Properties predicted by machine learning for possibly hypothetical materials (not calculations):

CaCd3Cu8(BO3)8 (space group P222) was studied in ML-r2SCAN+U, where its largest spin moment within a sphere equals 0.73 μB. cubic NaCl(100) on top of cubic MnS(100) was studied in ML-r2SCAN+rVV10, where its interface dipole equals -0.93 eV. Within ML-r2SCAN+rVV10, YSb7Te12 (space group C2/m) is found to have a longitudinal sound speed of 2.90 km/s. Within ML-r2SCAN+rVV10, Ag3P4RuSe2 (space group Ia-3) is found to have an interband ε2 (1 eV) of 9.2.